Estimated by a model fitted to DFT

- hexagonal Pt2B (0001) deposited on hexagonal Na3Sb (0001): ML-r2SCAN+rVV10 (remark: this method failed a lab check: work of separation) work of separation 1.61 J/m²